Estimates, from a fitted model

# ML-estimated static dielectric constant; ML-estimated formation enthalpy [eV/atom]; ML-estimated band gap energy [eV]
Y₄Ni₃O₁₀ 18.9 -2.8 0.76
Y₄Si₃Se₆O₆ 10.8 -2.5 2.96
Sr2LaNbO6 (C2/m) 33.9 -3.3 4.03
CsHo(SnO3)2 16.6 -2.5 3.72
GaLaFe₂O₆ 21.7 -2.4 2.10
orthorhombic EuCNbO₆ (Pnma) 15.8 -2.7 3.52
Sr₂BaSi₂O₇ 10.9 -3.4 6.47
KEu₂H₃O 12.0 -1.3 1.53
Sc₀.₉₂In₀.₀₈F₃ 6.8 -4.1 8.85
Ca₄Ta₂O₉ 15.0 -3.4 4.81
RbAs₃O₈ 8.9 -1.6 4.14
Ba₃In₂I₂O₅ 14.7 -2.4 2.94
Tm₄MnMoO₉ 16.8 -3.3 1.62
Be₃Sn₃MoP₈ 19.2 -0.24 0.73
Ba₂Mg₀.₉₇Zn₀.₀₃WO₆ 18.4 -3.0 3.60
Hf₃Zr₉CrCu₃S₃₀ 19.4 -1.5 1.14
PrTiGaO₅ 30.4 -3.1 3.36
As₂Mg 13.3 -0.41 1.58
K₂Ag₄MoO₆ 9.1 -1.2 2.44
Zr0.5Sn0.5PbO3 (P4mm) 315 -2.2 3.25
Zn₅.₆₉GaSn₀.₃₁O₈ 9.2 -1.9 3.08
MgCu2B2O6 7.2 -2.1 2.88
SmZrTaO₆ 30.1 -3.6 4.32
Y₂LaCoO₆ 18.1 -3.2 2.03